{"formula": "amorphous Ge56Si10S34", "xc": "ML-DFT-HSE06", "remark": "a learned potential made the glass", "estimated gap without tail states [eV]": 1.74}
{"formula": "glassy Y0.42Sc0.35Ga0.16Ta0.07Ox", "xc": "an ML model of a learned potential", "density [g/cm³]": 4.86}
{"formula": "RhCaGe4 (201)", "sg": "P4/mmm", "xc": "ML-DFT-r2SCAN", "surface energy [J/m²]": 0.78}
{"formula": "RbCdVF6", "sg": "P-31c", "xc": "ML-DFT-HSE06", "estimated band gap [eV]": 3.56}
{"formula": "MnTaF6", "sg": "P-1", "xc": "ML-r²SCAN+U", "hole mass [m_e]": 11.0}
{"formula": "Sr3Pt", "sg": "Pnma", "case": "(010) surface", "xc": "ML-DFT-r2SCAN", "surface energy [J/m²]": 0.42}
{"formula": "potassium cuprate(III) (010) [Cmcm] on top of Cu2HgGeS4(001) [I-42m]", "xc": "ML-r²SCAN+rVV10 with HSE06 band edges", "valence offset (film less substrate) [eV]": -1.14}
{"formula": "La2CrN3", "sg": "Immm", "xc": "ML-DFT-r2SCAN", "estimated band gap [eV]": 0.00}